These calculated values have been blurred a little, so none is exact

polar orthorhombic HfO2, carbon substituting for oxygen next to tantalum replacing a hafnium atom by approximate HSE06 (remark: the host may rearrange around C_O–Ta_Hf(+5)) -> +5/+3 charge-state transition energy above the VBM 2.44 eV
4H-SiC, As_Si-As_Si complex by approximate HSE06 -> binding energy (positive if they attract) (As_Si(+1) + As_Si(+1) → As_Si–As_Si(+2)) -0.92 eV
alpha-Al2O3, nearest-neighbor pair of zirconium on the aluminum site and a Cl_O substitution by approximate HSE06 (remark: Cl_O–Zr_Al(-2) has rearranged away from the named sites; the host may rearrange around Cl_O–Zr_Al(-2); the host may rearrange around Cl_O(-1)) -> stabilization energy of the pair in Cl_O(-1) + Zr_Al(-1) → Cl_O–Zr_Al(-2) 1.36 eV
monoclinic ZrO2 (P21/c), F at an interstitial site as a nearest neighbour of F at an interstitial site by approximate HSE06 (remark: F_i can rearrange into a lower defect) -> charge-conserving binding energy for F_i(-1) + F_i(-1) → F_i–F_i(-2) -0.23 eV